Estimated by a model fitted to DFT

| formula | theory | remark | work of separation [J/m²] |
|---|---|---|---|
| film of Mo(110) on RuO2(101) | estimated r2SCAN+rVV10 | this method has passed no lab check, and failed one on pairs that react | 4.5 |
| V3B4(001) [Immm] on top of TaB2(10-11) [P6/mmm] | estimated r2SCAN+rVV10 | - | 4.4 |
| Tc(10-10) [P63/mmc] on top of TiGa3(101) [I4/mmm] | estimated r2SCAN+rVV10 | - | 3.9 |
| Hf2Ge(101) [I4/mcm] on top of CaZnF4(001) [I41/a] | estimated r2SCAN+rVV10 | this method failed a lab check: work of separation | 1.4 |
| CuAu3(100) [Pm-3m] on top of ScAuSn(100) [F-43m] | estimated r2SCAN+rVV10 | this method failed a lab check: work of separation | 2.6 |
| Pd4S(001) [P-421c] on top of InF3(10-11) [R-3c] | estimated r2SCAN+rVV10 | this method failed a lab check: work of separation | 1.3 |
| V3B2(100) [P4/mbm] on top of Bi2Al4O9(010) [Pbam] | estimated r2SCAN+rVV10 | this method failed a lab check: work of separation | 2.4 |
| P4/nmm ZrSiS(001) on R-3m Al4C3(0001) | estimated r2SCAN+rVV10 | this method failed a lab check: work of separation | 0.5 |
| W(100) [Im-3m] on top of WS2(0001) [P63/mmc] | estimated r2SCAN+rVV10 | this method failed a lab check: work of separation | 1.7 |
| MoO2(101) [P42/mnm] on top of BaMoO3(111) [Pm-3m] | estimated r2SCAN+rVV10 | - | 3.1 |
| Pd2B(110) [Pnnm] on top of BaMoO3(100) [Pm-3m] | estimated r2SCAN+rVV10 | - | 1.6 |
| ScRh3(100) [Pm-3m] on top of PtGeSe(010) [Pca21] | estimated r2SCAN+rVV10 | this method failed a lab check: work of separation | 2.6 |